- Am₃BiTe₄S₂ in P2₁/m, no. 11: ML-r²SCAN+rVV10 (remark: without LO-TO splitting) top zone-centre optical mode 252 cm⁻¹
- Na₅Al₉ in R3̄m, no. 166: ML-r²SCAN (remark: without LO-TO splitting) top zone-centre optical mode 368 cm⁻¹
- KNa2Nd6As3O18 in P21/m: ML-r²SCAN (remark: without LO-TO splitting) top zone-centre optical mode 827 cm⁻¹
- Tl₄BaTe₇ in P4/mbm, no. 127: ML-r²SCAN+rVV10 (remark: without LO-TO splitting) top zone-centre optical mode 159 cm⁻¹